Surrogate-model predictions (not first-principles results):

ML-r2SCAN run on Lu3OsO7 (Cmcm) finished: electron band mass = 2.03 m_0
ML-r2SCAN+rVV10 run on CsK3Ac2Ir2Br16 (P-1) finished: electron band mass = 2.69 m_0
ML-r2SCAN run on CsUNpO6 (Imma) finished: electron band mass = 10.5 m_0
ML-r2SCAN run on SbO(AsO4) (P41212) finished: electron band mass = 0.40 m_0
ML-r2SCAN run on BaCaLaBiO6 (P42/nnm) finished: electron band mass = 0.71 m_0
ML-r2SCAN+rVV10 run on Tb3Tl3Br8Cl4 (C2/c) finished: electron band mass = 1.83 m_0
ML-HSE06 with spin-orbit coupling where it matters, over all directions run on IrOF (Pmn21) finished: electron band mass = 1.28 m_0
ML-r2SCAN run on CaAs2S6 (C2/c) finished: electron band mass = 1.09 m_0
ML-r2SCAN+U run on Mg30CoCrO32 (P4/mmm) finished: electron band mass = 24.3 m_0
ML-r2SCAN run on CsGaMo2O8 (P-3m1) finished: electron band mass = 5.4 m_0
ML-r2SCAN run on NaAg3Cd(CN)6 (P312) finished: electron band mass = 0.66 m_0
ML-r2SCAN+rVV10 run on C13H12N2O5 (P-1) finished: electron band mass = 7.5 m_0
ML-r2SCAN+rVV10 run on SnOs2Pb3Cl24 (Fdd2) finished: electron band mass = 15.5 m_0
ML-r2SCAN run on ordered Sr0.5Ca0.5Cl2 (I41/amd) finished: electron band mass = 0.88 m_0
ML-HSE06 with spin-orbit coupling where it matters, over all directions run on TiHgI4F2 (Fm-3m) finished: electron band mass = 1.09 m_0
ML-r2SCAN run on TlGa3Co3F10 (P-1) finished: electron band mass = 1.94 m_0
ML-r2SCAN+rVV10 run on SbAsSe3 (P21/m) finished: electron band mass = 0.243 m_0
ML-r2SCAN run on Fr2SiB4O9 (C2) finished: electron band mass = 0.50 m_0
ML-r2SCAN+U+rVV10 run on Am3Te10I2F15 (C2/c) finished: electron band mass = 3.1 m_0
ML-r2SCAN+U run on GeSbO4 (I-4) finished: electron band mass = 1.55 m_0
ML-r2SCAN+U run on Sr2YMnO5 (Cm) finished: electron band mass = 2.17 m_0
ML-r2SCAN run on NaBa2Ag(BO3)2 (P21/c) finished: electron band mass = 0.71 m_0
ML-r2SCAN+rVV10 run on Sr2Sb2S5 (Ima2) finished: electron band mass = 0.36 m_0
ML-r2SCAN run on K2CuSi4O10 (P-1) finished: electron band mass = 32 m_0